Machine-learning estimates, not calculations

formula & symmetry & system & functional & remark & result \\
\hline
polar orthorhombic HfO2 & Pca21 & vacancy of Hf next to interstitial Mn & ML-predicted HSE06 & shallow levels aren't counted & ε(-5/-7) referenced to the valence band edge 6.07 eV \\
4H-SiC & P63mc & Ru_C-H_i pair & surrogate HSE06 & shallow levels aren't counted & distance of the +1/0 level below the conduction band 0.95 eV \\